Surrogate-model predictions

Within estimated HSE06, the O interstitial next to the Hf_W substitutional defect in 2H-WS2 (remark: shallow levels aren't counted) is found to have an energy of the -1/-2 transition above the valence band top of 0.7 eV.

Within ML-HSE06, one K atom in place of a host Hf atom next to an extra Fe atom between lattice sites in monoclinic HfO2 (P21/c) is found to have a fixed-charge binding energy (q = -1) of 2.17 eV.

Within ML-estimated HSE06, Mg at a site normally held by Hf and a single Hf vacancy on neighbouring sites in Hf0.5Zr0.5O2 in hafnia's polar orthorhombic form, with Hf and Zr in alternate (001) planes is found to have a defect-pair binding energy for Mg_Hf(-1) + v_Hf(0) → Mg_Hf–v_Hf(-1) of 1.23 eV.

Within ML-HSE06, Ca migration by the interstitial mechanism in CdTe (F-43m) (zinc-blende, charge +2) is found to have a migration barrier of 0.9 eV.

Within ML-HSE06, the C_As-Li_Ga pair in zinc-blende GaAs (remark: shallow levels aren't counted) is found to have a (-2/-3) level measured from the valence band maximum of 0.85 eV.

Within surrogate HSE06, Mn_Zn–V_Zn pair [0] in ZnO (wurtzite) is found to have a diffusion barrier of 1.45 eV.

A complex of Cl occupying one C site and S occupying one C site at nearest-neighbour separation in 4H-SiC was studied in ML-estimated HSE06, where its stabilization energy of the pair in Cl_C(-1) + S_C(0) → Cl_C–S_C(-1) equals 0.51 eV.

Si at a S site paired with a missing Zn atom in zinc-blende ZnS was studied in ML-HSE06, where its neutral-state association energy equals 2.51 eV.

Within ML-estimated HSE06, a H interstitial beside Sr on the Mg site in MgO (Fm-3m) is found to have a binding energy (positive if they attract) (Sr_Mg(0) + H_i(+1) → Sr_Mg–H_i(+1)) of 0.21 eV.

The In_Sn-Ni_i complex in cassiterite (SnO2) was studied in ML-predicted HSE06, where its binding energy (positive if they attract) (Fermi level at the conduction band's bottom) equals 0.5 eV.

Within ML-HSE06, Ge on Ga's site next to I on N's site in hexagonal GaN is found to have a binding energy at E_F = the valence band's top of -1.18 eV.

Within ML-estimated HSE06, the Y_Ga-O_i complex in β-Ga2O3 (remark: shallow levels aren't counted) is found to have a 0/-2 level relative to the VBM of 2.98 eV.

A complex of a Ga atom occupying a Zn site and Sn on the Zn site in InGaZnO4 (P2/m) (an ordered alloy) was studied in surrogate HSE06, where its pair binding energy at total charge +2 equals -0.38 eV.

The nearest-neighbour configuration of one H atom in an interstitial position and substitutional Ta on the Ca site in fluorite CaF2 was studied in estimated HSE06, where its binding energy with pair and constituents neutral equals 3.61 eV.

The Ge_Al-Nb_Al pair in cubic AlAs was studied in surrogate HSE06, where its binding energy for Ge_Al(+1) + Nb_Al(-1) → Ge_Al–Nb_Al(0) equals 0.38 eV.

Within ML-estimated HSE06, a Ti atom occupying a Si site beside a Na atom occupying a Si site in β-Si3N4 is found to have a pair binding energy at total charge 0 of 0.52 eV.